{"compound": "AgIrZn", "space_group": "Cmcm", "method": "ML-DFT (r2SCAN)", "estimated energy gap including spin-orbit interaction [eV]": 0.00}
{"compound": "Ba4As2O9", "space_group": "C2/c", "method": "ML-hybrid DFT (HSE06)", "estimated energy gap including spin-orbit interaction [eV]": 5.59}
{"compound": "FeNi15Al4", "space_group": "P4/mmm", "method": "ML-DFT (r2SCAN)", "estimated energy gap including spin-orbit interaction [eV]": 0.00}
{"compound": "ordered Al0.5In0.5F3", "space_group": "Fm-3m", "method": "ML-hybrid DFT (HSE06)", "estimated energy gap including spin-orbit interaction [eV]": 7.53}
{"compound": "PbGeClF3", "space_group": "Aem2", "method": "ML-hybrid DFT (HSE06)", "estimated energy gap including spin-orbit interaction [eV]": 4.07}
{"compound": "FrZnBP2O8", "space_group": "P-1", "method": "ML-DFT (r2SCAN)", "estimated energy gap including spin-orbit interaction [eV]": 5.50}
{"compound": "Tl2NiO4", "space_group": "P21/m", "method": "ML-r2SCAN+U", "estimated energy gap including spin-orbit interaction [eV]": 0.11}
{"compound": "Ca2Ir2Ga3Al", "space_group": "Cm", "method": "ML-DFT (r2SCAN)", "estimated energy gap including spin-orbit interaction [eV]": 0.00}
{"compound": "BiPt2O4", "space_group": "P-1", "method": "ML-DFT (r2SCAN)", "estimated energy gap including spin-orbit interaction [eV]": 0.00}
{"compound": "BiSbTe2O", "space_group": "C2", "method": "ML-r2SCAN+rVV10", "estimated energy gap including spin-orbit interaction [eV]": 0.12}
{"compound": "AgLiF6", "space_group": "R-3", "method": "ML-DFT (r2SCAN)", "estimated energy gap including spin-orbit interaction [eV]": 1.82}
{"compound": "Na2Li2P2S6", "space_group": "C2/m", "method": "ML-hybrid DFT (HSE06)", "estimated energy gap including spin-orbit interaction [eV]": 3.71}